Estimated by a model fitted to DFT

monoclinic MoO$_2$(010) grown on MgPdF$_6$(0001) was studied in surrogate r2SCAN+rVV10 (remark: this method failed a lab check: work of separation), where its work of separation equals 0.7 J/m².
Fm-3m TbN(100) on Pca21 CoAsS(010) was studied in surrogate r2SCAN+rVV10, where its work of separation equals 1.2 J/m².
Within surrogate r2SCAN+rVV10, NbC(100) grown on monoclinic MoTe$_2$(001) is found to have a work of separation of 0.8 J/m².
Within surrogate r2SCAN+rVV10, MnSb(10$\bar{1}$0) grown on HfB$_2$(0001) is found to have a work of separation of 3 J/m².
Within surrogate r2SCAN+rVV10, Mg(0001) grown on PdGa(110) is found to have a work of separation of 2.4 J/m².
Within surrogate r2SCAN+rVV10, I4/mmm TiAl3(001) on Pbcn W2C(010) is found to have a work of separation of 4.5 J/m².
Within surrogate r2SCAN+rVV10, Pt$_2$Si$_3$(0001) grown on CoSi$_2$(111) is found to have a work of separation of 3.7 J/m².
Within surrogate r2SCAN+rVV10, Cmcm HfSi2(010) on Pm-3m HoRh(110) is found to have a work of separation of 3.6 J/m².
Within surrogate r2SCAN+rVV10, Pm-3m TiTc(111) on Im-3m Cs(111) is found to have a work of separation of 0.9 J/m².
Within surrogate r2SCAN+rVV10, InGaP$_2$(100) [zincblende (110)] grown on Li$_2$S(110) is found to have a work of separation of 1.2 J/m².
Within surrogate r2SCAN+rVV10, Re(0001) on B-ended ScB2(0001) (aluminium diboride structure) (remark: this method has passed no lab check, and failed one on pairs that react) is found to have a work of separation of 6.2 J/m².
NdMg$_2$(110) grown on Ti$_5$Si$_3$(10$\bar{1}$0) was studied in surrogate r2SCAN+rVV10, where its work of separation equals 2.7 J/m².
Within surrogate r2SCAN+rVV10, LaCuO$_2$(01$\bar{1}$2) grown on HfSiO$_4$(100) is found to have a work of separation of 1.5 J/m².
YPt$_2$(111) grown on SrIn$_2$P$_2$(0001) was studied in surrogate r2SCAN+rVV10 (remark: this method failed a lab check: work of separation), where its work of separation equals 2.5 J/m².
Within surrogate r2SCAN+rVV10, Pa(110) grown on SrMg(110) is found to have a work of separation of 1.8 J/m².
R32 Ni3S2(10-11) on I4/mmm ZrH2(101) was studied in surrogate r2SCAN+rVV10, where its work of separation equals 1.8 J/m².
P63/mmc SrCuAs(10-10) on Fm-3m SrSe(100) was studied in surrogate r2SCAN+rVV10, where its work of separation equals 0.7 J/m².
Within surrogate r2SCAN+rVV10, I4/mcm Mo5Ge3(101) on P42/mnm SnO2(101) (remark: this method failed a lab check: work of separation) is found to have a work of separation of 2.8 J/m².
Within surrogate r2SCAN+rVV10, Fm-3m TaC(100) on P-31m CdAs2O6(10-10) (remark: this method failed a lab check: work of separation) is found to have a work of separation of 2.7 J/m².
Within surrogate r2SCAN+rVV10, the Au(111)–BeO(10$\bar{1}$0) interface (remark: this method failed a lab check: a work of adhesion's change between two substrates) is found to have a work of separation of 0.6 J/m².
Within surrogate r2SCAN+rVV10, Bi$_2$O$_3$(010) grown on Xe(111) is found to have a work of separation of 0.1 J/m².
Within surrogate r2SCAN+rVV10, ScAl$_3$(100) grown on NaF(100) (remark: this method failed a lab check: work of separation) is found to have a work of separation of 0.4 J/m².
Within surrogate r2SCAN+rVV10, Fe(110) grown on CdAs$_2$(100) (remark: this method failed a lab check: work of separation) is found to have a work of separation of 2.1 J/m².
Within surrogate r2SCAN+rVV10, Pm-3n Mo3Ge(111) on Pm-3m YPt3(111) is found to have a work of separation of 3.7 J/m².
Pm-3m YAg(100) on I-42d SiO2(001) was studied in surrogate r2SCAN+rVV10 (remark: this method failed a lab check: work of separation), where its work of separation equals 3.5 J/m².
Ba$_5$Ta$_4$O$_{15}$(0001) grown on CdBr$_2$(0001) was studied in surrogate r2SCAN+rVV10, where its work of separation equals 0.3 J/m².
Si(110) grown on BaWO$_4$(001) was studied in surrogate r2SCAN+rVV10, where its work of separation equals 1 J/m².
body-centered cubic W(111) grown on Hf$_3$Ge$_2$(111) was studied in surrogate r2SCAN+rVV10, where its work of separation equals 4.3 J/m².
Within surrogate r2SCAN+rVV10, F-43m SiC(100) on P42/mnm MnO2(100) is found to have a work of separation of 4.1 J/m².
Fe$_2$B(101) grown on polar orthorhombic ZrO$_2$(100) was studied in surrogate r2SCAN+rVV10 (remark: this method failed a lab check: work of separation), where its work of separation equals 1.5 J/m².
HoTe(100) grown on PtSn(10$\bar{1}$1) was studied in surrogate r2SCAN+rVV10, where its work of separation equals 2 J/m².
Within surrogate r2SCAN+rVV10, LaSn$_3$(100) grown on YAg(100) is found to have a work of separation of 2.6 J/m².